| Compound | Theory | Remark | Barrier height for holes going from the first layer to the second layer [eV] |
|---|---|---|---|
| junction between InAs and GaAsSb (Sb content 43.75%) on a (001) InP substrate | ML-HSE06 + SOC | this method failed a lab check | -0.2 |
| junction between AlGaSb (Al content 68.75%) and Al0.875Ga0.125As0.3125Sb0.6875 on a (001) GaSb substrate | ML-HSE06 + SOC | this method failed a lab check | 0.2 |
| junction between InAsP (P content 87.5%) and In0.25Ga0.75As0.6875P0.3125 on a (001) ZnSe substrate | ML-HSE06 + SOC | this method failed a lab check | -0.1 |
| junction between InAsP (P content 62.5%) and InAs on a (110) InP substrate | ML-HSE06 + SOC | this method failed a lab check | -0.4 |
| In0.3125Ga0.6875As0.25Sb0.75/In0.5Al0.5As0.125P0.875 on Al0.5Ga0.5Sb(001) | ML-HSE06 + SOC | this method failed a lab check | 0.8 |
| junction between InGaP (In content 87.5%) and InGaP (In content 56.25%) on a (110) GaAs substrate | ML-HSE06 + SOC | this method failed a lab check | 0.1 |
| AlAs0.3125P0.6875/CdSe on GaAs(001) | ML-HSE06 + SOC | this method failed a lab check | 0.0 |
| junction between Si0.875Ge0.0625Sn0.0625 and Si on a (110) Si substrate | ML-HSE06 + SOC | this method failed a lab check | 0.3 |
| junction between Ge and CdMgS (Cd content 37.5%) on a (110) Ge substrate | ML-HSE06 + SOC | this method failed a lab check | 2.5 |
| junction between GaAs0.0625P0.8125Sb0.125 and In0.5Ga0.5As0.25P0.75 on a (001) GaAs substrate | ML-HSE06 + SOC | this method failed a lab check | 0.2 |
| junction between ZnCdSe (Zn content 25%) and Hg0.25Cd0.3125Mg0.4375Se on a (001) In0.875Al0.125As substrate | ML-HSE06 + SOC | this method failed a lab check | 0.1 |
| Mg0.3125Zn0.6875O/Al0.75Ga0.25N on AlN(0001) | ML-HSE06 + SOC | this method failed a lab check | 0.5 |